| Compound | Space group | Method | ε_∞ |
|---|---|---|---|
| Ta4V2O15 | R3 | ML-r²SCAN+U | 4.48 |